Output of a DFT surrogate for known or invented materials (not first-principles results):

[ML-r²SCAN+rVV10] C15H14Y2O3 (C2/c): valence-band separation Ev1 − Ev2 = 0.003 eV
[ML-r2SCAN meta-GGA] RaCaO2 (radium calcium oxide) (Pnma): valence-band separation Ev1 − Ev2 = 0.001 eV
[ML-r²SCAN+rVV10] Li2Lu2SCl6 (R-3m): valence-band separation Ev1 − Ev2 = 0.053 eV
[ML-r²SCAN+rVV10] InGaSn2S5 (indium gallium tin sulfide) (Cmc2_1): valence-band separation Ev1 − Ev2 = 0.110 eV
[ML-r²SCAN+rVV10] Ca8As5Br (I-4): valence-band separation Ev1 − Ev2 = 0.002 eV
[ML-r²SCAN+rVV10] Y4As2Te3 (P-3m1): valence-band separation Ev1 − Ev2 = 0.019 eV
[ML-r²SCAN+rVV10] Al4Ge6As2Se3S (R-3m): valence-band separation Ev1 − Ev2 = 0.004 eV
[ML-r²SCAN+rVV10] C8H14B4S (P-1): valence-band separation Ev1 − Ev2 = 0.068 eV
[ML-r²SCAN+rVV10] C14H10CdN6Se2 (P-1): valence-band separation Ev1 − Ev2 = 0.098 eV
[ML-r²SCAN+rVV10] As2InSe4Cl (C2/m): valence-band separation Ev1 − Ev2 = 0.159 eV
[ML-r²SCAN+rVV10] NaHfAlAg8S8 (P2_1): valence-band separation Ev1 − Ev2 = 0.009 eV
[ML-r2SCAN meta-GGA] Hf2CoIrAs2 (hafnium cobalt iridium arsenide) (Pm): valence-band separation Ev1 − Ev2 = 0.000 eV
[ML-r2SCAN meta-GGA] CuAg2F8 (copper silver fluoride) (I422): valence-band separation Ev1 − Ev2 = 0.089 eV
[ML-r²SCAN+rVV10] Sr2DyInSe5 (strontium dysprosium indium selenide) (Cmc2_1): valence-band separation Ev1 − Ev2 = 0.004 eV
[ML-r²SCAN+rVV10] C4H6AgN3O3S (P-1): valence-band separation Ev1 − Ev2 = 0.077 eV
[ML-r2SCAN meta-GGA] SrY2S4 (strontium yttrium sulfide) (Pnma): valence-band separation Ev1 − Ev2 = 0.028 eV